Machine-learning estimates, not calculations

Pm-3m LaZn(111) on R-3c Al2O3(0001) | ML-estimated r2SCAN+rVV10 (remark: this method failed a lab check: work of separation) | interface separation energy 2.08 J/m²
Nb3Si2(111) deposited on Sn(100) | ML-estimated r2SCAN+rVV10 | interface separation energy 2.55 J/m²